The following values are all machine-learning estimates of the named functional's results, rather than calculations or measurements. Some random noise has been added.

Our estimated r2SCAN estimate of the solute segregation energy (energy with the dopant at its preferred interface site less that with it in the semiconductor) for Sc at an interstitial site where Hf meets Ge(110) (remark: an idealized interface) is about -2.8 eV.
[estimated r2SCAN] The interface segregation energy for an extra W atom between lattice sites at the TiAl2/Si(001) interface (remark: an idealized interface) is -2.5 eV.
Question: For one As atom in place of a host Si atom placed at the TaIr3-on-Si(110) interface (remark: an idealized interface), what is the interface segregation energy (referenced to the dopant inside the semiconductor, negative if the best interface site attracts it) in estimated r2SCAN? Answer: about -0.74 eV.
Note on Se occupying one Si site at the interface that Si(111) forms with Ag3Sb (remark: an idealized interface): interface segregation energy with estimated r2SCAN is -2.02 eV.
If you need the interface segregation energy (referenced to the dopant inside the semiconductor, negative if the best interface site attracts it) for Sb occupying one Ge site at the interface between Ti5Si3 and Ge(110) (remark: an idealized interface), estimated r2SCAN gives about -0.93 eV.
[estimated r2SCAN] The interface segregation energy (lowest-energy interface site minus semiconductor bulk site) for Mn at an interstitial site located at the Si(001)/RuZn3 (relaxed from COD 7007706) boundary (remark: an idealized interface) is about -2.6 eV.
Next is the Ru interstitial at the interface of Si(001) with an overlayer of amorphous Y0.8Al0.2O1.5 (remark: an idealized interface; a learned potential made the glass), where estimated r2SCAN puts the segregation energy per dopant atom at 0.2 eV.
Within estimated r2SCAN, the best-site segregation energy (interface minus semiconductor interior) for As on the Ge sublattice sitting between the Gd3Si5 film and the Ge(001) surface (remark: an idealized interface) comes to -1.5 eV.
